Output of a DFT surrogate for materials that may not exist (not first-principles results):

formula & method & remark & effective metal work function [eV] \\
\hline
largely disordered Au$_{3}$Al/a-ZrO$_{2}$ interface & ML-DFT (r2SCAN) & a learned potential made the glass; this method failed a lab check & 4.18 \\
crystalline W3Pt on amorphous ZrO2 & ML-DFT (r2SCAN) & a learned potential made the glass; this method failed a lab check & 4.16 \\
MgSi/a-Al$_{2}$O$_{3}$ interface & ML-DFT (r2SCAN) & a learned potential made the glass; this method failed a lab check & 3.40 \\
PdW/a-HfO$_{2}$ interface & ML-DFT (r2SCAN) & a learned potential made the glass; this method failed a lab check & 4.29 \\
BeHf on amorphous Al2O3 with 7 O/nm² between them & ML-DFT (r2SCAN) & a learned potential made the glass; this method failed a lab check & 3.53 \\
crystalline HfTiC$_{2}$/a-HfO$_{2}$ interface & ML-DFT (r2SCAN) & a learned potential made the glass; this method failed a lab check & 4.69 \\
Co$_{3}$Os/a-HfSiO$_{4}$ interface, interfacial oxygen 2 nm⁻² & ML-DFT (r2SCAN) & a learned potential made the glass; this method failed a lab check & 4.89 \\
Ir$_{3}$Zn/a-SiO$_{2}$ interface & ML-DFT (r2SCAN) & a learned potential made the glass; this method failed a lab check & 4.40 \\